Estimates for ideal, clean interfaces

Crystal	Method	Work of separation (WoS) [J/m²]
scandium oxide (110) [Ia-3]/sodium bifluoride (01-12) [R-3m]	ML-predicted r2SCAN+rVV10	1.25